Calculated results with some random noise added

ferroelectric orthorhombic HfO2, Hf vacancy by approximate HSE06 (remark: the host may rearrange around v_Hf(-1); v_Hf can rearrange into a lower defect) → ε(-1/-2) referenced to the valence band edge 2.05 eV